# Approximate values from a learned model for materials that may not exist

Calculations on an orthorhombic NiGe(001) contact on orthorhombic Ag₂GeS₃(100) with ML-r2SCAN+rVV10 with HSE06 band edges (remark: this method failed a lab check) yield a Schottky barrier Φn of 0.41 eV.
Calculations on an orthorhombic BaAg₂(011) contact on cubic CaO(100) with ML-r2SCAN+rVV10 with HSE06 band edges (remark: this method failed a lab check) yield a Schottky barrier Φn of 1.84 eV.
Calculations on P6/mmm LaGa2(10-12) on R-3m YOF(0001) with ML-r2SCAN+rVV10 with HSE06 band edges (remark: this method failed a lab check) yield a Schottky barrier Φn of 1.33 eV.
With ML-r2SCAN+rVV10 with HSE06 band edges, we obtain for a cubic YIr₂(110) contact on orthorhombic ZnCl₂(010) (remark: this method failed a lab check) a Schottky barrier Φn of 1.54 eV.
With ML-r2SCAN+rVV10 with HSE06 band edges, we obtain for P63/mmc Mg(10-11) on F-43m VFeSb(110) (remark: this method failed a lab check) a Schottky barrier Φn of 0.59 eV.
Calculations on a hexagonal Ru(0001) contact on tetragonal ZnGeP₂(110) with ML-r2SCAN+rVV10 with HSE06 band edges (remark: this method failed a lab check) yield a Schottky barrier Φn of 0.84 eV.
Calculations on Cmcm ZrSi2(021) on Fm-3m MgS(100) with ML-r2SCAN+rVV10 with HSE06 band edges (remark: this method failed a lab check) yield a Schottky barrier Φn of 1.73 eV.
Calculations on a tetragonal MoSi₂(001) contact on orthorhombic Si₂N₂O(010) with ML-r2SCAN+rVV10 with HSE06 band edges (remark: this method failed a lab check) yield a Schottky barrier Φn of 3.81 eV.
With ML-r2SCAN+rVV10 with HSE06 band edges, we obtain for a cubic TbHg(110) contact on cubic KHgF₃(110) (remark: this method failed a lab check; 4f levels left out) a Schottky barrier Φn of -0.01 eV.
With ML-r2SCAN+rVV10 with HSE06 band edges, we obtain for a hexagonal AuSn(101̄1) contact on rhombohedral La₂GeI₂(0001) (remark: this method failed a lab check) a Schottky barrier Φn of 0.01 eV.
Calculations on Pm-3m LuMg(100) on Fm-3m CdF2(110), fit 3 with ML-r2SCAN+rVV10 with HSE06 band edges (remark: this method failed a lab check) yield a Schottky barrier Φn of -0.04 eV.
With ML-r2SCAN+rVV10 with HSE06 band edges, we obtain for Pm-3n Nb3Sn(100) on Pbca HfO2(010), fit 3 (remark: this method failed a lab check) a Schottky barrier Φn of 1.36 eV.
Calculations on a trigonal TiSe₂(0001) contact on tetragonal ZnCN₂(110) with ML-r2SCAN+rVV10 with HSE06 band edges (remark: this method failed a lab check) yield a Schottky barrier Φn of 3.47 eV.
Calculations on a trigonal SiTe₂(101̄0) contact on B1 MgO(100) with ML-r2SCAN+rVV10 with HSE06 band edges (remark: this method failed a lab check) yield a Schottky barrier Φn of 4.98 eV.
Calculations on a cubic TiN(100) contact on cubic perovskite RbCaF₃(110) with ML-r2SCAN+rVV10 with HSE06 band edges (remark: this method failed a lab check) yield a Schottky barrier Φn of 1.43 eV.
With ML-r2SCAN+rVV10 with HSE06 band edges, we obtain for a cubic TmMg(110) contact on trigonal Mg₄Ta₂O₉(0001) (remark: this method failed a lab check; 4f levels left out) a Schottky barrier Φn of 0.75 eV.
With ML-r2SCAN+rVV10 with HSE06 band edges, we obtain for Fm-3m CoSi2(110) on P-4m2 Si3Ge(210) [diamond structure (310)] (remark: this method failed a lab check) a Schottky barrier Φn of 0.45 eV.
Calculations on an α-W(110) contact on cubic TiCoSb(110) with ML-r2SCAN+rVV10 with HSE06 band edges (remark: this method failed a lab check) yield a Schottky barrier Φn of 0.46 eV.
Calculations on Fd-3m SrPd2(110) on Pmn21 Cu3PSe4(010) with ML-r2SCAN+rVV10 with HSE06 band edges (remark: this method failed a lab check) yield a Schottky barrier Φn of 0.50 eV.
Calculations on a tetragonal TiAl₃(101) contact on cubic InAs(110) with ML-r2SCAN+rVV10 with HSE06 band edges (remark: this method failed a lab check) yield a Schottky barrier Φn of -0.41 eV.
Calculations on a tetragonal TiAl(001) contact on rhombohedral MgTiO₃(0001) with ML-r2SCAN+rVV10 with HSE06 band edges (remark: this method failed a lab check) yield a Schottky barrier Φn of 0.45 eV.
With ML-r2SCAN+rVV10 with HSE06 band edges, we obtain for a rhombohedral PdCoO₂(011̄2) contact on tetragonal LaCuOSe(100) (remark: this method failed a lab check) a Schottky barrier Φn of 2.02 eV.
Calculations on Fm-3m HoTe(100) on P63/mmc CuAlO2(10-10) with ML-r2SCAN+rVV10 with HSE06 band edges (remark: this method failed a lab check; 4f levels left out) yield a Schottky barrier Φn of 0.82 eV.
With ML-r2SCAN+rVV10 with HSE06 band edges, we obtain for Pm-3m HoHg(110) on Pnma Ca3AsN(100) (remark: this method failed a lab check; 4f levels left out) a Schottky barrier Φn of 0.74 eV.